Calculated results with some random noise added

Crystal & Space group & System & Functional & Remark & Result \\
\hline
θ-Al2O3 & - & +5 state of Sb_int & approximate HSE06 & - & activation energy for migration (along [0 1 0]) 2.71 eV \\
o-HfO2 & Pca21 & N on O's site & approximate HSE06 & - & transition level above valence band (+3/+2) 1.84 eV \\
4H-SiC & - & Cl_C substitution paired with Ti at a Si site & approximate HSE06 & - & thermodynamic charge transition level (+3/+2) from the valence band 1.36 eV \\
β-Si3N4 & - & Hf on Si's site next to a vacancy of Si & approximate HSE06 & Hf_Si–v_Si(0) can rearrange into a lower defect; the host may rearrange around Hf_Si–v_Si(0); the host may rearrange around Hf_Si–v_Si(-1); Hf_Si–v_Si can rearrange into a lower defect & 0/-1 level below the conduction band minimum 4.03 eV \\
In0.5Ga0.5As, with In and Ga in alternate (001) planes (the real alloy is mostly random) & - & nearest-neighbour configuration of substitutional Zn on the Ga site and the Ga vacancy & approximate HSE06 & Zn_Ga–v_Ga(-2) is lower with its parts further apart; the host may rearrange around Zn_Ga–v_Ga(-2); Zn_Ga–v_Ga can rearrange into a lower defect; at or just beyond a band edge in HSE06 & position of the -2/-3 level above the VBM 0.67 eV \\
silicon & - & nearest-neighbour pair of interstitial Na and a single C atom replacing Si & approximate HSE06 & - & fixed-charge binding energy (q = +1) -0.48 eV \\
Y3Al5O12 & Ia-3d & Pd_int(0), garnet & approximate r2SCAN & - & hopping barrier for long-range diffusion (in all three dimensions) 0.21 eV \\
w-AlN & - & hafnium at an aluminum site paired with a Si_Al substitution & approximate HSE06 & - & ε(0/-1) referenced to the valence band edge 4.85 eV \\
Sc2O3 & - & O-site N with an adjacent O vacancy, q = -1, bixbyite & approximate HSE06 & - & migration barrier (in all three dimensions) 3.23 eV \\
La2O3 & - & interstitial Fe in charge state +1, hexagonal, unpaired electrons: 3 & approximate r2SCAN & - & migration barrier (within the (0 0 1) plane) 0.51 eV \\
wurtzite GaN & P63mc & nearest-neighbor pair of magnesium on the gallium site and beryllium substituting for gallium & approximate HSE06 & - & association energy for Be_Ga(0) + Mg_Ga(-1) → Be_Ga–Mg_Ga(-1) -0.11 eV \\
fluorite CaF2 & - & O on F's site next to a vacancy of F & approximate HSE06 & the host may rearrange around O_F–v_F(+2); the host may rearrange around O_F(+2) & binding energy at E_F = the host's own trapped hole's level -0.96 eV \\
monoclinic ZrO2 & - & F on the O site paired with a O vacancy carrying total charge +3 & approximate HSE06 & The guest and the vacancy have formal charges of one sign, so they may repel, and be kept together only by the definition & hopping barrier for long-range diffusion (within the (1 0 0) plane) 1.59 eV \\
zinc-blende InP & - & Sn on In's site next to Sn on In's site & approximate HSE06 & - & binding energy of the neutral pair -0.92 eV \\
Hf0.5Zr0.5O2 in hafnia's polar orthorhombic form, with Hf and Zr in alternate (001) planes & - & vacancy left by a missing Zr atom and Ta substituting for Hf side by side & approximate HSE06 & Ta_Hf–v_Zr can rearrange into a lower defect; v_Zr can rearrange into a lower defect & binding energy associated with Ta_Hf(+1) + v_Zr(-2) → Ta_Hf–v_Zr(-1) 0.5 eV \\
cubic diamond (C) & - & complex of a B_C substitution and N in place of one C atom & approximate HSE06 & - & 0/-1 ionization level above the VBM 4.93 eV \\